Estimated by a model fitted to DFT

Q: What does ML-predicted hybrid DFT (HSE06) give for As on Ga's site next to Sb on Ga's site in wurtzite GaN (P63mc)?
A: The binding energy (positive if they attract) (As_Ga(0) + Sb_Ga(+2) → As_Ga–Sb_Ga(+2)) is 0.39 eV.

Task: estimate the estimated hybrid DFT (HSE06) result for a Cr–F defect pair (Cr_i–F_i) in MgO (remark: shallow levels aren't counted).
Answer: transition level below conduction band (+3/+2) 6.5 eV

Q: What does ML-estimated hybrid DFT (HSE06) give for a Lu–Mn defect pair (Lu_Hf–Mn_i) in m-HfO2 (remark: shallow levels aren't counted)?
A: The transition level below conduction band (+3/+2) is 4 eV.

Q: What does ML-hybrid DFT (HSE06) give for Be on Zn's site next to a vacancy of Zn in wurtzite ZnO (P63mc)?
A: The binding energy (positive if they attract) (Be_Zn(0) + v_Zn(-1) → Be_Zn–v_Zn(-1)) is 0.46 eV.